Ca0.5Pb0.5HfO3/SrZr0.75Hf0.25O3 heterostructure, coherently strained to (001)-oriented PbSnO3 / an ML model of a dielectric-dependent hybrid + spin-orbit coupling (remark: this method failed a lab check) / conduction-band edge of SrZr0.75Hf0.25O3 above that of Ca0.5Pb0.5HfO3 0.1 eV
β-(Al0.75Ga0.25)2O3/β-Al0.25In0.25Ga1.5O3 heterostructure, coherently strained to (010)-oriented β-Al0.25Ga1.75O3 / an ML model of a dielectric-dependent hybrid + spin-orbit coupling (remark: this method failed a lab check) / conduction-band edge of β-Al0.25In0.25Ga1.5O3 above that of β-Al1.5Ga0.5O3 -1.5 eV
PbSn0.5Ti0.5O3/LaAl0.25Sc0.75O3 heterostructure, coherently strained to (001)-oriented LaAl0.25In0.75O3 / an ML model of a dielectric-dependent hybrid + spin-orbit coupling (remark: this method failed a lab check) / conduction-band edge of LaAl0.25Sc0.75O3 above that of PbSn0.5Ti0.5O3 2.3 eV
Sr0.5Pb0.5Sn0.75Ti0.25O3/barium germanate heterostructure, coherently strained to (001)-oriented SrTiO3 / an ML model of a dielectric-dependent hybrid + spin-orbit coupling (remark: this method failed a lab check) / conduction-band edge of BaGeO3 above that of Sr0.5Pb0.5Sn0.75Ti0.25O3 -2.8 eV
potassium niobate/Sr0.5Pb0.5Hf0.75Sn0.25O3 heterostructure, coherently strained to (001)-oriented PrScO3 / an ML model of a dielectric-dependent hybrid + spin-orbit coupling (remark: this method failed a lab check) / conduction-band edge of Sr0.5Pb0.5Hf0.75Sn0.25O3 above that of KNbO3 2.0 eV
La0.5Bi0.5Al0.25Sc0.75O3/PbZr0.5Hf0.5O3 heterostructure, coherently strained to (001)-oriented PbZrO3 / an ML model of a dielectric-dependent hybrid + spin-orbit coupling (remark: this method failed a lab check) / conduction-band edge of PbZr0.5Hf0.5O3 above that of La0.5Bi0.5Al0.25Sc0.75O3 0.0 eV
potassium niobate/KTa0.25Nb0.75O3 heterostructure, coherently strained to (001)-oriented LaYO3 / an ML model of a dielectric-dependent hybrid + spin-orbit coupling (remark: this method failed a lab check) / conduction-band edge of KTa0.25Nb0.75O3 above that of KNbO3 0.1 eV
SrSn0.25Ti0.75O3/LaAl0.25Sc0.75O3 heterostructure, coherently strained to (001)-oriented BaTiO3 / an ML model of a dielectric-dependent hybrid + spin-orbit coupling (remark: this method failed a lab check) / conduction-band edge of LaAl0.25Sc0.75O3 above that of SrSn0.25Ti0.75O3 2.6 eV
AgNbO3/PbTiO3 on BiGa0.75In0.25O3(001) / an ML model of a dielectric-dependent hybrid + spin-orbit coupling (remark: this method failed a lab check) / conduction-band edge of PbTiO3 above that of AgNbO3 0.5 eV
β-Al0.75In0.25GaO3/β-Al0.5In0.25Ga1.25O3 heterostructure, coherently strained to (001)-oriented β-Al1.25Ga0.75O3 / an ML model of a dielectric-dependent hybrid + spin-orbit coupling (remark: this method failed a lab check) / conduction-band edge of β-Al0.5In0.25Ga1.25O3 above that of β-Al0.75In0.25GaO3 -0.3 eV
SrSn0.25Ti0.75O3/potassium tantalate heterostructure, coherently strained to (001)-oriented SrZrO3 / an ML model of a dielectric-dependent hybrid + spin-orbit coupling (remark: this method failed a lab check) / conduction-band edge of KTaO3 above that of SrSn0.25Ti0.75O3 0.0 eV
YLuO3/SrZr0.25Ti0.75O3 heterostructure, coherently strained to (001)-oriented SrZr0.5Hf0.5O3 / an ML model of a dielectric-dependent hybrid + spin-orbit coupling (remark: this method failed a lab check) / conduction-band edge of SrZr0.25Ti0.75O3 above that of YLuO3 -3.0 eV